Output of a DFT surrogate for possibly hypothetical materials (not calculations):

1. a-SiO2/a-HfO2 (oxide layer: 75% La + 25% V): ML-DFT-r2SCAN (remark: a learned potential made the glass; this method failed a lab check; the HfO2 is largely crystalline) V_th shift -0.50 V
2. amorphous SiO2/HfO2 with an oxide layer of 50% Ba and 50% In: ML-DFT-r2SCAN (remark: a learned potential made the glass; this method failed a lab check; the HfO2 is largely crystalline) V_th shift -0.91 V